non-crystalline Ge63S24Te6Zr7 was studied in ML-r²SCAN with HSE06's shift (remark: a learned potential made the glass; this method failed a lab check), where its estimated Tauc gap energy ET equals 0.62 eV.
Na on O's site in Na2Si2O5 (Pna21) was studied in ML-r²SCAN with HSE06 band edges (remark: further charges may be stable), where its (0/-) acceptor level above the valence band equals 5.50 eV.
the Sr-La-Zn compound Sr3LaZn4 (No. 123) was studied in ML-r2SCAN meta-GGA, where its B0 equals 32.8 GPa.
Migration of the Pd vacancy in Pd-Cu-Au compound Pd3Cu5Au3 (No. 8) (path: the easiest) was studied in ML-r²SCAN on a learned potential's paths, where its migration energy ΔEm equals 1.04 eV.
Within ML-r2SCAN meta-GGA, an Os3Sr/Al2O3 gate stack (remark: a learned potential made the glass) is found to have a work of separation with slabs frozen at the interface geometry of 1.76 J/m2.
Within ML-r2SCAN meta-GGA, the (10-1) surface plane of Ti-Be-Nb-Ir compound TiBe12NbIr (No. 3) is found to have a γ_surf of 2.65 J/m2.
non-crystalline Si0.39Ti0.33Zn0.28O1.72 was studied in ML-r2SCAN meta-GGA (remark: a learned potential made the glass), where its dielectric constant κ (static) equals 11.0.
LaPr3Hg8 (P6/mmm) was studied in ML-r2SCAN meta-GGA, where its enthalpy of formation equals -0.54 eV per atom.